These calculated values have been blurred a little, so none is exact

[approximate HSE06] CuAu-I ordered InGaAs2 (#115), C-Si pair (CAs–SiIn), chemically ordered alloy (remark: C_As–Si_In(0) can rearrange into a lower defect): binding energy (positive if they attract) (between neutral defects) = 1 eV
[approximate HSE06] θ-Al2O3 (C2/m), N on O's site next to a vacancy of Al (remark: N_O–v_Al(+2) can rearrange into a lower defect; N_O–v_Al can rearrange into a lower defect; the host may rearrange around v_Al(+1)): binding energy (positive if they attract) (N_O(+1) + v_Al(+1) → N_O–v_Al(+2)) = 4.74 eV
[approximate HSE06] cubic diamond (C), Mg-vacancy pair (MgC–VC) (remark: Mg_C–v_C(-3) may not be converged; Mg_C–v_C(-4) may not be converged): transition level above valence band (-3/-4) = 5.27 eV
[approximate HSE06] zinc-blende InP, interstitial B (B_{i}) diffusion, charge state +1: migration barrier (in all three dimensions) = 1.17 eV
[approximate HSE06] alpha-quartz SiO2, S-vacancy pair (SO–VO) (remark: S_O–v_O(-2) has rearranged away from the named sites; the host may rearrange around S_O–v_O(-2)): transition level above valence band (-1/-2) = 7.53 eV
[approximate HSE06] wurtzite GaN (P63mc), Ge on Ga's site next to Mn on Ga's site: transition level above valence band (+1/0) = 1.29 eV
[approximate HSE06] monoclinic ZrO2, Y-F pair (Y_{Zr}–F_{i}) (remark: Y_Zr–F_i can rearrange into a lower defect; F_i can rearrange into a lower defect): binding energy (positive if they attract) (Y_Zr(-1) + F_i(-1) → Y_Zr–F_i(-2)) = -0.21 eV
[approximate HSE06] m-HfO2, H-N pair (H_{i}–N_{i}) (remark: H_i–N_i can rearrange into a lower defect; N_i can rearrange into a lower defect): binding energy (positive if they attract) (between neutral defects) = 4.03 eV
[approximate HSE06] 4H-SiC (#186), F-Si pair (FC–SiC): binding energy (positive if they attract) (F_C(0) + Si_C(0) → F_C–Si_C(0)) = 1.58 eV
[approximate r2SCAN] fcc Ag, diffusion of Ag-site Nb via Ag vacancies: migration barrier (in all three dimensions) = 0.27 eV
[approximate HSE06] diamond cubic Si (Fd-3m), B on Si's site next to interstitial Na: binding energy (positive if they attract) (B_Si(-1) + Na_i(+1) → B_Si–Na_i(0)) = 0.11 eV
[approximate HSE06] rhombohedral YOF, interstitial Au (Au_{i}) diffusion, charge state +1: migration barrier (within the (0 0 1) plane) = 1.73 eV